Estimates for ideal, clean interfaces

Li (111) (Im-3m)/Ti₃InN (111) (Pm-3m) stack by ML-r2SCAN+rVV10 -> interface separation energy 1.97 J m-2
MoSe₂ (0001) (P6₃/mmc)/K₂PtCl₆ (111) (Fm-3m) stack by ML-r2SCAN+rVV10 -> interface separation energy 0.26 J m-2